Calculated results with some random noise added

1. m-zirconium dioxide, substitutional Ge impurity at the Zr site complexed with interstitial O: approximate HSE06 hybrid DFT ε(2+/1+) − E_v 0.99 eV
2. quartz (silica) (P3_221, trigonal), substitutional C impurity at the O site complexed with Li at an interstitial site: approximate HSE06 hybrid DFT (remark: C_O–Li_i(+1) is lower with its parts further apart) ε(1+/0) − E_v 3.02 eV
3. magnesium oxide (MgO) (Fm-3m, cubic), substitutional N impurity at the O site: approximate HSE06 hybrid DFT (remark: N_O(+4) may not be converged) ε(4+/3+) − E_v 0.49 eV
4. IGZO (InGaZnO4) (P2/m, monoclinic), oxygen–zinc divacancy, chemically ordered alloy: approximate HSE06 hybrid DFT ε(1+/0) − E_v 0.6 eV
5. baddeleyite-type hafnia, substitutional Mg impurity at the Hf site complexed with a substitutional Nb impurity at the Hf site: approximate HSE06 hybrid DFT (remark: the host may rearrange around Mg_Hf–Nb_Hf(+1)) ε(1+/1−) − E_v 1.35 eV
6. beta-Si3N4 (P63/m), interstitial H next to interstitial H: approximate HSE06 hybrid DFT ε(0/2−) − E_v 4.92 eV
7. zircon (ZrSiO4), substitutional La impurity at the Zr site: approximate HSE06 hybrid DFT ε(0/1−) − E_v 0.52 eV
8. hafnium silicate (HfSiO4) (I4_1/amd, tetragonal), vacant Hf site complexed with H at an interstitial site: approximate HSE06 hybrid DFT (remark: the host may rearrange around v_Hf–H_i(+2); the host may rearrange around v_Hf–H_i(+1)) ε(2+/1+) − E_v 0.71 eV
9. w-aluminum nitride, substitutional Zn impurity at the Al site complexed with a substitutional Zr impurity at the Al site: approximate HSE06 hybrid DFT ε(1+/0) − E_v 1.01 eV
10. zinc-blende GaAs (F-43m), vacancy of As next to a vacancy of Ga: approximate HSE06 hybrid DFT ε(1+/0) − E_v -0.23 eV
11. bixbyite indium(III) oxide, substitutional Al impurity at the In site complexed with a substitutional Zn impurity at the In site: approximate HSE06 hybrid DFT ε(0/1−) − E_v 0.77 eV
12. zincblende gallium phosphide, substitutional Mg impurity at the Ga site complexed with a vacant Ga site: approximate HSE06 hybrid DFT (remark: Mg_Ga–v_Ga(-1) can rearrange into a lower defect; Mg_Ga–v_Ga can rearrange into a lower defect) ε(1−/2−) − E_v 1.21 eV
13. h-boron nitride (P6_3/mmc, hexagonal), substitutional Si impurity at the B site complexed with a substitutional Si impurity at the B site: approximate HSE06 hybrid DFT (remark: Si_B–Si_B(-2) has rearranged away from the named sites) ε(0/2−) − E_v 4.79 eV
14. β-Ga2O3 (C2/m), F on O's site next to a vacancy of O: approximate HSE06 hybrid DFT ε(3+/1+) − E_v 2.16 eV
15. 2H-MoS2 (P63/mmc), W on Mo's site next to a vacancy of Mo: approximate HSE06 hybrid DFT ε(0/1−) − E_v 0.13 eV
16. hexagonal lanthana (P-3m1, trigonal), substitutional F impurity at the O site complexed with a substitutional Ge impurity at the La site: approximate HSE06 hybrid DFT (remark: the host may rearrange around F_O–Ge_La(-2)) ε(0/2−) − E_v 4.58 eV